Machine-learning estimates, not calculations

Within ML-estimated DFT-r2SCAN, the Al–vacancy pair moving on the C sublattice in diamond-cubic C in Fd-3m, cubic (q = 0) is found to have a migration barrier of 7.73 eV.
The Cl–vacancy pair moving on the O sublattice in tetragonal ZrO2 in P4_2/nmc, tetragonal (q = +1) was studied in ML-DFT-HSE06, where its migration barrier equals 2.7 eV.